Crystal & Symmetry & Case & Theory & Remark & Result \\
\hline
a-Si$_{0.774}$C$_{0.226}$:H (47 at.% H, 2.089 g/cm3) & - & - & ML-r2SCAN+rVV10 & a learned potential made the glass & energy of formation ΔE$_{f}$ 0.12 eV per atom \\
HfZr3O8 & P1 & Nb on Zr's site, in the growth that favours it most & ML-r2SCAN with HSE06 band edges & further charges may be stable & ΔH$_{f}$ (E$_{F}$ = E$_{VBM}$ + E$_{g}$/2) -0.03 eV \\
CaZnO$_{2}$ & R$\bar{3}$m, no. 166 & O vacancy & ML-hybrid DFT (HSE06) & further charges may be stable & donor level (+/0) above E$_{v}$ 2.94 eV \\
Mn2In2Ga4Fe3Pd & P1 & - & ML-DFT (r2SCAN) & - & predicted bandgap energy 0.00 eV \\